amorphous Mo₇₇Si₇B₁₆ was studied in ML-r2SCAN (remark: a learned potential made the glass), where its ρ equals 9.07 g/cm3.
amorphous 55.1In₂O₃·14.4Ga₂O₃·16.9ZnO·13.6ZrO₂ was studied in ML-r2SCAN+rVV10 (remark: a learned potential made the glass), where its ρ equals 6.41 g/cm3.